crystal & symmetry & system & method & remark & result \\
\hline
FeV3ScBa2O9 & #43 & - & ML-r2SCAN+U & - & electron effective mass m* 5 m₀ \\
glassy tantalum silicon hafnium oxynitride (Ta0.64Si0.18Hf0.18O2.15N0.113) & - & - & ML-r2SCAN+rVV10 & a learned potential made the glass & density (d) 7.0 g/cc \\
Ag2HgSiSe4 & I-4 & Ag vacancy, in the growth that favours it most & ML-r2SCAN with HSE06 band edges & further charges may be stable & formation energy for EF in the middle of the band gap 0.2 eV \\
CsZnInAs2 & Pnma & (100) surface & ML-r2SCAN+rVV10 & - & surface formation energy 0.5 J/m² \\
Ni2SbSe2 bilayer & - & - & ML-r2SCAN+rVV10 & this method failed a lab check & interlayer separation energy 0.49 J/m² \\
CaO2(001) [I4/mmm] covered by Ca4P2O(001) [I4/mmm] & - & - & ML-r2SCAN+rVV10 & this method failed a lab check & work of interfacial separation 1.1 J/m² \\
AlAsP (P fraction 0.25)/CdSe heterojunction on a (001) InP substrate & - & - & ML-HSE06 + SOC & this method failed a lab check & VBM of AlAs0.75P0.25 relative to CdSe 0.4 eV \\
glassy silicon yttrium aluminum oxynitride (Si0.76Y0.17Al0.07O1.716N0.11) & - & - & ML-r2SCAN+rVV10 & a learned potential made the glass & density (d) 2.9 g/cc \\
Pnma Ba3GeO(010) on P21/m MoTe2(001) & - & - & ML-r2SCAN+rVV10 & this method failed a lab check & work of interfacial separation 0.7 J/m² \\
Nb3MnTe6 & #182 & one manganese and one niobium atom with their lattice sites swapped, charge: 0 & ML-DFT-r2SCAN & - & formation energy of a pair of neighbouring anti-site defects 1.5 eV \\
ZrHfSeS5 & #6 & - & ML-r2SCAN+rVV10 & - & E_form -1.4 eV atom⁻¹ \\
PtTe–Bi2Te3 monolayer interface & - & - & ML-r2SCAN+rVV10 & - & work of adhesion W_adh for rigid separation 0.3 J/m² \\